amorphous W92Zr8 by ML-r²SCAN (remark: a learned potential made the glass; the modulus is about 15% above a fully relaxed glass's) → Young modulus 206 GPa
Zr22Si9.3Te2O66.7 glass by ML-r²SCAN with HSE06's shift (remark: a learned potential made the glass; this method failed a lab check) → estimated Tauc bandgap E_g 4.96 eV